# Properties predicted by machine learning (not simulated directly)

ML-r2SCAN meta-GGA predicts that a (1 1 0) slab of tetragonal TiAl2Si (titanium aluminum silicide) (space group I4/mmm, no. 139) has an E_vac − EF of 4.1 eV. ML-r2SCAN+rVV10 with HSE06 band edges predicts that Fd-3m TiW(110) [bcc (110)] on F-43m ZnSe(110) (remark: this method failed a lab check) has a Schottky barrier height for electrons of 0.2 eV. ML-r2SCAN+rVV10 predicts that tetragonal C9H12INO3 (space group I4/mmm, no. 139) has a predicted VBM–CBM gap of 3.2 eV. ML-r2SCAN+rVV10 gives rhombohedral ZnInTeI (space group R3m, no. 160) a predicted VBM–CBM gap of 1.5 eV.